Estimated by a model fitted to DFT

ML-HSE06 predicts that an Y_Hf substitution beside In replacing a Hf atom in monoclinic HfO2 in P21/c (remark: shallow levels aren't counted) has a +1/0 thermodynamic level (from VBM) of 0.28 eV.

estimated HSE06 predicts that the S_Si-Sc_Si complex in 4H-SiC (remark: shallow levels aren't counted) has a 0/-1 charge-state transition energy above the VBM of 2.7 eV.